Machine-learning estimates, not calculations

K(110)/TiO2(001) (brookite type) stack by surrogate r²SCAN+rVV10 (remark: this method failed a lab check: a work of adhesion's change between two substrates) -> work of separation 1.01 J/m²
Au(111) on KHoS2(0001) by surrogate r²SCAN+rVV10 (remark: this method failed a lab check: work of separation) -> work of separation 0.39 J/m²
Nb(110) on TiRu(100) by surrogate r²SCAN+rVV10 -> work of separation 4.84 J/m²
PtGe2(110) on YB12(110) by surrogate r²SCAN+rVV10 -> work of separation 2.35 J/m²
Pd3Sn(100) on LaBr3(10-10) by surrogate r²SCAN+rVV10 (remark: this method failed a lab check: work of separation) -> work of separation 0.69 J/m²
Zr5Si3(0001) on Cs2S3(110) by surrogate r²SCAN+rVV10 (remark: this method failed a lab check: work of separation) -> work of separation 1.49 J/m²
YPt2(111) on Co2MnSi(111) by surrogate r²SCAN+rVV10 -> work of separation 3.7 J/m²
NbPd3(112) on LaMg3(110) by surrogate r²SCAN+rVV10 -> work of separation 2.95 J/m²